Source of all values: a machine-learned model estimating the named method's output, not calculations or measurements. Some random noise has been added.

For Cr at an interstitial site adjacent to Li on a lattice site in diamond-cubic germanium (Fd-3m, #227), the complex binding energy (neutral defects, positive if bound) expected from ML-estimated DFT-HSE06 is 2.15 eV.
Density functional theory with ML-estimated DFT-HSE06 puts the binding energy for neutral defects (isolated defects minus complex) for Li on Zr's site next to Pd on Si's site in ZrSiO4 (I41/amd) at 1.8 eV.
For the W interstitial at the interface between HfSi (FeB type) and SiGe(100) (remark: an idealized interface), ML-estimated DFT-r2SCAN gives the interfacial segregation energy as about -2.8 eV.
Question: For interstitial Ni next to interstitial Pt in rutile GeO2 (P42/mnm), what is the binding energy (positive if they attract) (between neutral defects) in ML-estimated DFT-HSE06? Answer: 0.6 eV.
ML-estimated DFT-HSE06 binding energy of the complex for neutral defects (energy cost of separating the pair) for Fᵢ-Cuᵢ in zinc blende Si₀.₅Ge₀.₅ (an ordered alloy): about 0.9 eV.
In ML-estimated DFT-HSE06, the binding energy E_b (neutral defects, > 0 is attractive) associated with a complex of a Na dopant on an Al site and a Sb dopant on an Al site (NaAl–SbAl) in 2H-AlN is 5.17 eV.
